Estimates for ideal, clean interfaces

crystal; method; remark; work of separation [J/m²]
Fd-3m La2Sn2O7(100) on Fm-3m LiBr(100); surrogate r2SCAN+rVV10; -; 0.58
Pnma Cr3C (001) covered by R-3m LiPb (10-11); surrogate r2SCAN+rVV10; -; 2.62
Pnnm Pd2B (110) covered by Fm-3m ZrC (100); surrogate r2SCAN+rVV10; -; 2.06
Fm-3m K2SiF6(110) on R-3m Ba3As2O8(01-12); surrogate r2SCAN+rVV10; -; 0.78
P4_2/mnm ZnSb2O6 (101) covered by C2/c SrSiO3 (11-1); surrogate r2SCAN+rVV10; -; 1.1
I4/mmm Hf3Te2 (001) covered by Fd-3m Bi2Ru2O7 (100); surrogate r2SCAN+rVV10; -; 0.5
I4/mmm TiH2 (101) covered by Pm-3m NiAl (110); surrogate r2SCAN+rVV10; -; 2.21
P-3m1 Ho2O2Se (01-11) covered by Pm-3m YAg (110); surrogate r2SCAN+rVV10; this method failed a lab check: work of separation; 1.8
Cmcm HfTe5(010) on C2/c ZrMo2O8(20-1); surrogate r2SCAN+rVV10; this method failed a lab check: work of separation; 0.32
Im-3m K(111) on R-3m KLaO2(0001); surrogate r2SCAN+rVV10; this method failed a lab check: work of separation; 0.38
Pnma SrSnO3 (010) covered by Im-3m Cr (100); surrogate r2SCAN+rVV10; this method failed a lab check: work of separation; 2.72
Pm-3m Ti3InN (100) covered by Im-3m Cs (100); surrogate r2SCAN+rVV10; -; 0.63
P-3m1 Sm2O2S (0001) covered by Fm-3m Co2FeSi (111); surrogate r2SCAN+rVV10; this method failed a lab check: work of separation; 2.62
Fm-3m ZrO2 (110) covered by Fm-3m Li2Te (110); surrogate r2SCAN+rVV10; -; 0.96
I4/mmm Ca4As2O (101) covered by Cmcm ZrSi (111); surrogate r2SCAN+rVV10; this method failed a lab check: work of separation; 1.23
P6_3/mmc NiAs (10-10) covered by R-3m Pt2Te3 (0001); surrogate r2SCAN+rVV10; -; 0.53
I4/mcm Ta2Ni (101) covered by I4/mcm Cr5B3 (101); surrogate r2SCAN+rVV10; -; 5.77
I4_1/a CaZnF4 (112) covered by I4/m Ti4O5 (101); surrogate r2SCAN+rVV10; this method failed a lab check: work of separation; 2.49
Pbcm PbO (100) covered by Fd-3m YIr2 (111); surrogate r2SCAN+rVV10; this method failed a lab check: work of separation; 1.2
Fd-3m LaRu2(100) on Immm Nb3B4(101); surrogate r2SCAN+rVV10; -; 4.34
R-3m Ge4As2Te7 (0001) covered by P-42_1m AgYTe2 (001); surrogate r2SCAN+rVV10; -; 0.29
R-3m TlBiS2 (01-12) covered by P6_3/mmc Mg (0001); surrogate r2SCAN+rVV10; this method failed a lab check: work of separation; 0.98
I-43d Y2C3 (110) covered by Im-3m Nb (110); surrogate r2SCAN+rVV10; -; 3.14
P63/mmc WSe2(0001) on Pnma MgB4(100); surrogate r2SCAN+rVV10; -; 0.45